Crystal & Space group & Functional & Predicted band gap [eV] \\
\hline
CsNa2Cu3P2 (cesium sodium copper phosphide) & R-3m & ML-r2SCAN+rVV10 & 0.69 \\